## NbCr2 (space group P63/mmc)
ML-r2SCAN results
plasma frequency: 3.18 eV

## AgAuTe2Se2 (space group P2/c)
ML-r²SCAN+rVV10 results
plasma frequency: 0.47 eV

## MgPt2Al4 (space group Pnma)
ML-r2SCAN results
plasma frequency: 5.07 eV

## ZnGa4N5 (space group I-4)
ML-r2SCAN results
plasma frequency: 3.10 eV

## HfCr6Mo5 (space group Immm)
ML-r2SCAN results
plasma frequency: 4.13 eV

## Hf2TiZnN (space group P4/mmm)
ML-r2SCAN results
plasma frequency: 3.17 eV

## PtAuBi (space group F-43m)
ML-r2SCAN results
plasma frequency: 6.22 eV

## La7TbYGa (space group Pmmm)
ML-r2SCAN results
plasma frequency: 2.59 eV